* monoclinic Cs2Li2ThSe4 in C2/m: ML-r2SCAN with spin–orbit coupling spin-splitting parameter α of the conduction band 0.000 eV Å
* triclinic Na2H4TeO6 in P1: ML-r2SCAN with spin–orbit coupling spin-splitting parameter α of the conduction band 0.058 eV Å
* triclinic CaVO3 in P-1: ML-r2SCAN with spin–orbit coupling spin-splitting parameter α of the conduction band 0.000 eV Å
* triclinic C15H10ClFO2S in P-1: ML-r2SCAN with spin–orbit coupling spin-splitting parameter α of the conduction band 0.000 eV Å
* orthorhombic CaCoRhO4 in Imma: ML-r2SCAN with spin–orbit coupling spin-splitting parameter α of the conduction band 0.000 eV Å
* monoclinic HNO3 in P2_1/c: ML-r2SCAN with spin–orbit coupling spin-splitting parameter α of the conduction band 0.000 eV Å
* KSrBrCl2 in P4/mmm: ML-r2SCAN with spin–orbit coupling spin-splitting parameter α of the conduction band 0.000 eV Å
* Cu2Sr(N3)4 in Cmcm: ML-r2SCAN with spin–orbit coupling spin-splitting parameter α of the conduction band 0.000 eV Å
* tetragonal BaMg14ZnO16 in P4/mmm: ML-r2SCAN with spin–orbit coupling spin-splitting parameter α of the conduction band 0.000 eV Å
* monoclinic Si19H13Cl2N3O2 in C2/c: ML-r2SCAN with spin–orbit coupling spin-splitting parameter α of the conduction band 0.000 eV Å
* rhombohedral Sr2CaAsP in R3m: ML-r2SCAN with spin–orbit coupling spin-splitting parameter α of the conduction band 0.065 eV Å
* CH4LaNaO7P2 in Cc: ML-r2SCAN with spin–orbit coupling spin-splitting parameter α of the conduction band 0.078 eV Å
* CsMg(N3)3 in Pc: ML-r2SCAN with spin–orbit coupling spin-splitting parameter α of the conduction band 0.066 eV Å
* Ba2Y3AlTe8 in Cm: ML-r2SCAN with spin–orbit coupling spin-splitting parameter α of the conduction band 0.097 eV Å
* rhombohedral CdHScO3 in R-3: ML-r2SCAN with spin–orbit coupling spin-splitting parameter α of the conduction band 0.000 eV Å
* trigonal Sc5In10N3O30 in P3m1: ML-r2SCAN with spin–orbit coupling spin-splitting parameter α of the conduction band 0.023 eV Å
* CsSr2ClO6 in R3: ML-r2SCAN with spin–orbit coupling spin-splitting parameter α of the conduction band 0.053 eV Å
* cubic NaRa4Np3O12 in Im-3m: ML-r2SCAN with spin–orbit coupling spin-splitting parameter α of the conduction band 0.000 eV Å
* orthorhombic Tl2AlF5 in Cmcm: ML-r2SCAN with spin–orbit coupling spin-splitting parameter α of the conduction band 0.000 eV Å
* monoclinic MgSc2Se2S2 in C2: ML-r2SCAN with spin–orbit coupling spin-splitting parameter α of the conduction band 0.042 eV Å
* monoclinic KLa5P2O13 in C2/m: ML-r2SCAN with spin–orbit coupling spin-splitting parameter α of the conduction band 0.000 eV Å
* monoclinic BaCaB2O5 in P2_1/c: ML-r2SCAN with spin–orbit coupling spin-splitting parameter α of the conduction band 0.000 eV Å
* Cd4ZnSe5 in I-4: ML-r2SCAN with spin–orbit coupling spin-splitting parameter α of the conduction band 0.066 eV Å
* tetragonal Sc4N2O3 in P4/m: ML-r2SCAN with spin–orbit coupling spin-splitting parameter α of the conduction band 0.000 eV Å
* triclinic FH4Te2HO4 in P-1: ML-r2SCAN with spin–orbit coupling spin-splitting parameter α of the conduction band 0.000 eV Å
* hexagonal In4Se3S in P6_3mc: ML-r2SCAN with spin–orbit coupling spin-splitting parameter α of the conduction band 0.133 eV Å
* monoclinic C2H4ClN3 in P2_1/c: ML-r2SCAN with spin–orbit coupling spin-splitting parameter α of the conduction band 0.000 eV Å
* monoclinic GdAsO4 in P2_1: ML-r2SCAN with spin–orbit coupling spin-splitting parameter α of the conduction band 0.073 eV Å
* orthorhombic Sr4Mg5Te11Pb2 in Fmm2: ML-r2SCAN with spin–orbit coupling spin-splitting parameter α of the conduction band 0.540 eV Å
* monoclinic Ca4Ta6O19 in P2_1/c: ML-r2SCAN with spin–orbit coupling spin-splitting parameter α of the conduction band 0.000 eV Å
* trigonal Rb3Lu(SbO4)2 in P-3m1: ML-r2SCAN with spin–orbit coupling spin-splitting parameter α of the conduction band 0.000 eV Å
* KPdPaSe3 in Cmcm: ML-r2SCAN with spin–orbit coupling spin-splitting parameter α of the conduction band 0.000 eV Å